C14H8Cl2N4O2 [C2/m] by ML-r2SCAN+SOC => conduction-electron spin splitting 0.0 meV
tetragonal Fr2TeAt4Cl2 [I4/mmm] by ML-r2SCAN+SOC => conduction-electron spin splitting 0.0 meV